Crystal  Symmetry  Functional  Result
KLiMgO2  C2/m  ML-r2SCAN meta-GGA  E_coh 4.07 eV per atom
HfZn2Ge2  Cmcm  ML-r2SCAN meta-GGA  max. plasma freq. 4.68 eV
RbCuSe  Pnma  ML-r2SCAN+rVV10  m_e* (DOS) 0.58 mₑ
MgBr2 (magnesium bromide)  P-3m1  ML-r2SCAN+rVV10  Poisson ratio (ν) 0.249
CaGeTe2  R-3m  ML-r2SCAN and r2SCAN+rVV10  birefringence 0.406
AlP3O9  P-1  ML-r2SCAN shifted to the HSE06 gap  reciprocal dispersive power 92
Ba3Sr5MnTh7O24  Cm  ML-r2SCAN+U shifted to the HSE06 gap  ideal solar cell efficiency for a 0.5 μm thick absorber with direct absorption only 0.3 %
Zr4In2SiN  P-3m1  ML-r2SCAN meta-GGA  ρλ product along the best axis 18.0 ×10⁻¹⁶ Ω m²
LaHfAs2  R-3m  ML-r2SCAN meta-GGA  Young's modulus (Y) 148 GPa
BaMg2Ni2Ga2  R-3m  ML-r2SCAN meta-GGA  imaginary part of the interband dielectric function at 1 eV 24.3
Zr2Po  C2/m  ML-r2SCAN meta-GGA  imaginary part of the dielectric function at 633 nm 18.9
Ho4C2As  Cmcm  ML-r2SCAN meta-GGA  solar energy absorption of an opaque layer 62.1 %